Properties predicted by machine learning for materials that may not exist:

With ML-DFT-r2SCAN, we obtain for V2Co3Pt4 in C2/m a heat of formation of -0.33 eV/atom.
With ML-DFT-r2SCAN, we obtain for CaIn2GeSb4 in P-42m a heat of formation of -0.20 eV/atom.
Calculations on the interface of In0.1875Al0.125Ga0.6875As with AlAsSb (Sb fraction 0.875) on a (001) GaAs substrate with ML-HSE06 + SOC (remark: this method failed a lab check) yield a valence band offset of In0.1875Al0.125Ga0.6875As with respect to AlAs0.125Sb0.875 of -0.63 eV.
With ML-DFT-r2SCAN, we obtain for La6CuAu5 in Immm a free-carrier plasma frequency of 4.49 eV.
Calculations on Na(110)/scheelite-type PbWO4(001) with ML-r2SCAN+rVV10 with HSE06 band edges yield an n-type Schottky barrier height of 0.49 eV.
Calculations on amorphous Sn81Sb19 oxide with ML-DFT-r2SCAN (remark: a learned potential made the glass) yield a static k value of 14.7.
Calculations on La6Sb5Se in C2/m with ML-r2SCAN+rVV10 yield a shear modulus of 34.9 GPa.
With ML-r2SCAN+rVV10, we obtain for PtGa2SiS6 in C2/c a heat of formation of -0.64 eV/atom.
Calculations on a-Ge–Te–Se (31 at.% Ge, 51 at.% Te and 18 at.% Se) with ML-r2SCAN+rVV10 (remark: a learned potential made the glass) yield an E-modulus of 20.1 GPa.
With ML-r2SCAN+rVV10, we obtain for I4/mmm Ba2HfS4(001) with a Fddd TiSi2(010) overlayer (remark: this method failed a lab check) an interfacial work of separation of 0.89 J m⁻².
Calculations on Ti15Re2Os3C19 in P2/m with ML-r2SCAN+rVV10 yield a heat of formation of -0.74 eV/atom.
With ML-DFT-r2SCAN, we obtain for the Sr2Ni(PO4)2 (10-14) surface in R-3m a surface energy γ of 0.71 J m⁻².